Task: estimate the ML-r2SCAN result for the CaAl2/c-BN(001) metal-semiconductor junction.
Answer: interface energy 3.1 J/m²

Q: What does ML-r2SCAN give for the Re/ZnTe(110) metal-semiconductor junction?
A: The interface energy is 1.8 J/m².

Q: What does ML-r2SCAN give for the Au/GaSb(100) metal-semiconductor junction?
A: The interface energy is 0.3 J/m².

Q: What does ML-r2SCAN give for the CaBi2/4H-SiC(000-1) metal-semiconductor junction?
A: The interface energy is 1.4 J/m².

Q: What does ML-r2SCAN give for the TiSi/diamond(111) metal-semiconductor junction?
A: The interface energy is 2.9 J/m².

Task: estimate the ML-r2SCAN result for the Ni/InGaAs2(110) metal-semiconductor junction.
Answer: interface energy 0.8 J/m²

Q: What does ML-r2SCAN give for the PtCoO2/BAs(001) metal-semiconductor junction?
A: The interface energy is -2.2 J/m².

Task: estimate the ML-r2SCAN result for the ScPt/Ge(111) metal-semiconductor junction.
Answer: interface energy 0.4 J/m²